Estimates, from a fitted model

# ML-estimated zero-frequency dielectric constant; ML-estimated highest phonon frequency [cm⁻¹]; ML-estimated bulk modulus B [GPa]; ML-estimated θ_D [kelvins]
SiSbTaO$_{6}$ = 39 1100 80 398
Fe0.02Mg0.98O = 10 440 166 926
Ta$_{2}$S$_{5}$ = 20 480 41.2 236
NaTaS$_{3}$ = 35 410 43.3 240
Cmcm SrPd2O5 = 12 650 119 363
PbBr$_{4}$ = 9 230 11.3 102
VTiHoO$_{6}$ = 18 920 138 454
Pbcn SnZr$_{3}$O$_{8}$ = 21 760 184 536
FePr$_{3}$O$_{6}$ = 19 640 138 394
La$_{3}$YCa$_{4}$O$_{10}$ = 24 630 112 437
AlBiSeO6 = 25 800 143 450
CdLa$_{2}$As$_{2}$O$_{9}$ = 13 860 108 377
BaZr$_{0.22}$Ti$_{0.78}$O$_{3}$ = 160 700 128 433
AlNbTiO$_{6}$ = 26 900 194 705
La$_{3}$PrCa$_{4}$O$_{10}$ = 25 620 111 418
Pm-3m KSrF3 = 7.1 340 43.6 336